Properties predicted by machine learning for real and hypothetical materials.

Calculations on 1L WSi₂N₄ supported on Zn (0001) with ML-r2SCAN+rVV10 yield a unrelaxed work of separation of 0.4 J/m².
With ML-r2SCAN+rVV10, we obtain for 1L PdSe₂ supported on ZrSiSe a unrelaxed work of separation of 0.3 J/m².
Calculations on 1L MoS₂ supported on Ta₂Se with ML-r2SCAN+rVV10 yield a unrelaxed work of separation of 0.4 J/m².
With ML-r2SCAN+rVV10, we obtain for 1L SnSe supported on VTe₂ a unrelaxed work of separation of 0.4 J/m².